## Al7 Mg2 (C2/m, monoclinic)
ML-r2SCAN results
estimated electronic band gap: 0.00 eV

## Br8 Cl16 Cs7 In1 Mn4 Tl4 (C2, monoclinic)
ML-r²SCAN+rVV10 results
estimated electronic band gap: 1.12 eV

## KPd2Pb2 (I4/mmm)
ML-r2SCAN results
estimated electronic band gap: 0.00 eV

## Ce1 H9 Re1 (P6$_{3}$/mmc, hexagonal)
ML-r2SCAN results
estimated electronic band gap: 0.00 eV